ML-HSE06 + SOC predicts that the Al0.75Ga0.25As0.3125P0.6875/In0.5Al0.1875Ga0.3125P interface grown on GaAs(110) (remark: this method failed a lab check) has a CBM of In0.5Al0.1875Ga0.3125P relative to Al0.75Ga0.25As0.3125P0.6875 of 0.22 eV.
ML-r2SCAN+rVV10 predicts that C15H12Cl2N2 in P-1 has a hole mass of 8.1 m₀.
ML-r2SCAN+rVV10 gives a neutral ruthenium monovacancy in Ga2Ru3Sb5 in I4/mmm, No. 139 (Ru-rich) a ΔEf of 1.45 eV.
ML-r²SCAN predicts that Fe2AuNiMg2 in Fmmm, No. 69 has a bulk modulus B0 of 105 GPa.
ML-r2SCAN+rVV10 gives monolayer WSe2 on CuZn(110) a rigid work of separation of 0.56 J/m^2.
ML-r²SCAN predicts that a neutral C vacancy in WC in P63/mmc (C-rich) has a ΔEf of 1.93 eV.
ML-r2SCAN+U gives MoTaZn2O6 in P21/m, No. 11 a shear elastic modulus of 84 GPa.
ML-r2SCAN+rVV10 with HSE06 band edges predicts that a lithium atom occupying a zinc lattice site in Al2ZnTe4 in I-4, No. 82 (in the growth that favours it most) (remark: further charges may be stable) has a formation energy (EF = Eg/2) of -0.08 eV.
ML-r²SCAN predicts that a-Sr62W26Al12 (remark: a learned potential made the glass) has a density ρ of 4.64 g/cc.
ML-r2SCAN+rVV10 gives a neutral sulfur monovacancy in Cd3BaS4 in P2/c, No. 13 (S-rich) a ΔEf of 2.68 eV.
ML-r²SCAN predicts that Rh6RuRe2Zr9 in P4/mmm, No. 123 has an E_f of -0.74 eV atom⁻¹.
ML-HSE06 + SOC gives the InxGa1−xAs (x = 0.9375)/AlSb interface grown on In0.0625Al0.4375Ga0.5As0.5Sb0.5(001) (remark: this method failed a lab check) a CBM of AlSb relative to In0.9375Ga0.0625As of 1.10 eV.
ML-r2SCAN with HSE06 band edges gives Ge on P's site in CuSi2P3 in Cmc21 (in the growth that favours it most) (remark: further charges may be stable) a formation energy (EF = Eg/2) of 0.56 eV.
ML-r2SCAN+rVV10 predicts that non-crystalline As17Ge21S62 (remark: a learned potential made the glass) has an energy of formation ΔEf of -0.20 eV atom⁻¹.
ML-r2SCANh gives Ga7ScBi24O48 in Cm, No. 8 an estimated band gap Eg of 3.44 eV.
ML-r²SCAN predicts that Sr3SiO5 (11-20) in P63mc, No. 186 (from the bulk band edges) has an ionization energy of 3.06 eV.
ML-HSE06 predicts that YLiSe2 in R-3m, No. 166 has an electronic part of the relative permittivity (εel) of 5.80.
ML-r2SCAN with HSE06 band edges predicts that a fluorine atom occupying a sulfur lattice site in Y2CaS4 in Pnma, No. 62 (in the growth that favours it most) (remark: further charges may be stable) has a formation energy (EF = Eg/2) of -0.20 eV.
ML-r2SCAN+rVV10 gives cubic CdTe(110)/hexagonal SrAs(10-10) (remark: this method failed a lab check) an interfacial work of separation of 0.89 J/m^2.
ML-r²SCAN gives W3Ti on top of a-Al2O3 (remark: a learned potential made the glass) an unrelaxed work of adhesion of 2.98 J/m^2.
ML-r²SCAN gives Sn3FeHo2 in R-3m, No. 166 a shear elastic modulus of 42.5 GPa.
ML-r2SCAN+rVV10 gives 1L-Bi2Te3 on a Pd(100) electrode a rigid work of separation of 2.42 J/m^2.
ML-r²SCAN predicts that Sr6DyZr5Cd22Cu2 in P-6m2 has a bulk modulus B0 of 55 GPa.
ML-r2SCAN+rVV10 with HSE06 band edges gives a pyrochlore La2Sn2O7(100)/cubic Ge(100) junction a VBM of La2Sn2O7 relative to Ge of -3.44 eV.
ML-r2SCAN+rVV10 gives Ca(111) on Sr-ended SrHfO3(010) (orthorhombic perovskite structure) (remark: this method failed a lab check) an interfacial work of separation of 0.97 J/m^2.
ML-r²SCAN gives Nb3Hf5 in P4/mmm, No. 123 an E_f of 0.07 eV atom⁻¹.
ML-r2SCAN with HSE06 band edges predicts that RhGa on H-terminated diamond(110) (remark: this method failed a lab check) has a ΦBn of 4.91 eV.
ML-r2SCAN+rVV10 gives Na2HfTe3 in R-3 (at 300 K) a kL (no isotope scattering) of 1.12 W/mK.
an ML model of a dielectric-dependent hybrid + SOC predicts that the BaxSr1−xHfO3 (x = 0.5)/KNbO3 interface grown on LaInO3(001) (remark: this method failed a lab check) has a CBM of KNbO3 relative to Ba0.5Sr0.5HfO3 of -2.74 eV.
ML-r2SCAN+rVV10 gives hexagonal CaAgAs(10-10)/WC-type ZrTe(10-10) (remark: this method failed a lab check) an interfacial work of separation of 0.87 J/m^2.
ML-r²SCAN predicts that Sn6Zn4Hf3 in I4/mmm, No. 139 has an ωp of 4.09 eV.
ML-HSE06 gives Co2Sn4O7 (001) in P21/c, No. 14 (from the bulk band edges) an ionization energy of 5.38 eV.